Please note that all values here are machine-learned estimates of the indicated method's results, not actual calculations or measurements. Some random noise has been added.

The table lists the surrogate r²SCAN+rVV10 interfacial work of separation for the Cu$_3$Au(111)-on-SrO(001) (rock salt structure) interface carrying manganese at a coverage of 0.80 ML (remark: this method failed a lab check: a work of adhesion's change between two substrates) as 1.81 J/m².
The minimum segregation energy (interface minus semiconductor interior, at the most favourable site) that surrogate DFT (r2SCAN) assigns to an interstitial oxygen atom located at the Si(100)/a-Hf$_{0.6}$Mg$_{0.4}$O$_{1.6}$ boundary (remark: an idealized interface; a learned potential made the glass) is about -1.36 eV.
This section concerns a vacant site bordered by one S in substitutional positions in germanium after capturing the sodium interstitial (remark: all defects neutral), whose binding energy of the added interstitial in surrogate hybrid DFT (HSE06) is 1.7 eV.
If surrogate r²SCAN+rVV10 is used for a layer of Ag(111) on a substrate of TiSi$_2$(001) (C49 structure) with boron impurities at 9.1e14 cm⁻² sandwiched between them (remark: this method has passed no lab check, and failed one on pairs that react), the resulting work of separation (relaxed separated slabs minus the joined interface, per unit area, with the impurity on its preferred side) is about 1.9 J/m².
According to surrogate r²SCAN+rVV10, the interfacial work of separation for the In(101)/TiSi(210) (FeB structure) boundary decorated with 2.7 atoms/nm² of manganese (remark: this method has passed no lab check, and failed one on pairs that react) equals 1.9 J/m².
Within surrogate DFT (r2SCAN), the interfacial segregation energy (energy at the preferred interface site, taking the semiconductor interior as zero) for an extra sodium atom between lattice sites where a-Al$_{0.6}$Ti$_{0.4}$O$_{1.7}$ meets Si(100) (remark: an idealized interface; a learned potential made the glass) comes to -3.65 eV.
The surrogate r²SCAN+rVV10 functional places the film-substrate work of separation (including relaxation, with the impurity remaining on the surface where it is more stable) for a layer of Pd(001) on a substrate of NbN(001) (rock salt structure) with 9.3e14 titanium atoms per square centimetre sandwiched between them (remark: this method has passed no lab check, and failed one on pairs that react) at 3.60 J/m².
Surrogate hybrid DFT (HSE06) | the vacancy–Si complex (V(S)–Si(Zn)) in cubic zinc(II) sulfide | E_bind (neutral pair from neutral constituents, isolated defects minus complex) | 1.7 eV
Within the surrogate hybrid DFT (HSE06) approximation, the pairing energy (neutral pair from neutral constituents, energy cost of separating the pair) for a V_Si-Znᵢ pair in zircon-type ZrSiO₄ takes the value about 9.90 eV.
Q: What is the surrogate DFT (r2SCAN) relaxed work of adhesion for a film of NiAl(110) on MoSi$_2$(001) (molybdenum disilicide structure) with fluorine at a dose of 4.9e14 cm^-2 at the interface (remark: not checked against measurements)? A: about 0.92 J/m².
Within the surrogate r²SCAN+rVV10 approximation, the relaxed separation work for In(101) on Ta$_2$C(0001) (anti-CdI2 structure) with 1.1e15 fluorine atoms per square centimetre where the two meet (remark: this method has passed no lab check, and failed one on pairs that react) takes the value 0.79 J/m².
This section concerns the Ru_Ti-H_i complex in anatase titanium dioxide, whose binding energy (positive if they attract) (between neutral defects) in surrogate hybrid DFT (HSE06) is 3.16 eV.
Using surrogate hybrid DFT (HSE06), we find that the interstitial-to-cluster binding energy for the Pt_i defect trapped by a complex of one vacancy and one B on adjoining lattice sites in silicon (Si) (remark: all defects neutral) is 4.7 eV.
This section concerns a Si-for-N substitution paired with a Cr-for-Ga substitution in wurtzite gallium mononitride (P6$_3$mc, No. 186), whose binding energy E$_b$ (positive means attraction) for neutral defects in surrogate hybrid DFT (HSE06) is about 1.57 eV.
When interstitial Au next to interstitial Ta in zinc-blende InP (F-43m) is treated with surrogate hybrid DFT (HSE06), the binding energy (positive if they attract) (between neutral defects) is about 0.80 eV.
